{"compound": "ScCrSb", "space_group": "I4/mmm", "method": "ML-r2SCAN+rVV10", "lowest plasma frequency [eV]": 1.66}
{"compound": "Fe5V", "space_group": "Cmmm", "method": "ML-r2SCAN", "lowest plasma frequency [eV]": 4.34}
{"compound": "Sc2SrGe3", "space_group": "Cm", "method": "ML-r2SCAN", "lowest plasma frequency [eV]": 1.77}
{"compound": "Cu6Eu2P5", "space_group": "Pmna", "method": "ML-r2SCAN", "lowest plasma frequency [eV]": 1.74}